Approximate values from a learned model (not calculations):

According to ML-r²SCAN+rVV10, Y<sub>2</sub>FeCo (R3m) has a shear modulus of 21.8 GPa.
According to ML-DFT-HSE06, the (100) facet of K<sub>5</sub>Li<sub>5</sub>NbCrO<sub>8</sub> (P2<sub>1</sub>/c) (from the bulk band edges) has an IP of 2.57 eV.